Estimated by a model fitted to DFT

We ran ML-predicted HSE06 on a single Sn atom replacing Hf as a nearest neighbour of the Li_Hf substitutional defect in monoclinic HfO2 and found that its E_B (neutral) is 0.25 eV.
When interstitial C adjacent to a single Fe atom replacing Ga in wurtzite GaN in P63mc is calculated with ML-predicted HSE06, the pair binding energy (Fe_Ga(0) + C_i(+1) → Fe_Ga–C_i(+1)) is 0.82 eV.